Learned estimates of DFT results for possibly hypothetical materials

Formula, Space group, Theory, Valence spin splitting [meV]
monoclinic VH2HgN5, P21/c, ML-r²SCAN + SOC, 0.00
monoclinic CdTeO3, -, ML-r²SCAN + SOC, 0.00
monoclinic C9H21Bi, Pc, ML-r²SCAN + SOC, 13.12
C10H11FN2O2S, P-1, ML-r²SCAN + SOC, 0.00
Cu(CH3)2Br, C2/c, ML-r²SCAN + SOC, 0.00
CaSiSeO6, P-31c, ML-r²SCAN + SOC, 0.00
orthorhombic yttrium chromium oxide Y2Cr3O12, C222, ML-r²SCAN + SOC, 0.01
monoclinic Sr6Te5O, C2/m, ML-r²SCAN + SOC, 0.00
SrHf(PO4)2, C2, ML-r²SCAN + SOC, 0.24
orthorhombic MgAu2S4O16, Fddd, ML-r²SCAN + SOC, 0.00
triclinic TlIO7Se, P-1, ML-r²SCAN + SOC, 0.00
trigonal BiRb2Cs2AsH6, P3m1, ML-r²SCAN + SOC, 0.57
orthorhombic copper gallium vanadium oxide CuGaVO5, Pnma, ML-r²SCAN + SOC, 0.00
cubic BiSrBaSbO6, F-43m, ML-r²SCAN + SOC, 0.00
orthorhombic TaO5P, Pna21, ML-r²SCAN + SOC, 0.00
monoclinic gallium tin chloride Ga2SnCl8, C2/m, ML-r²SCAN + SOC, 0.00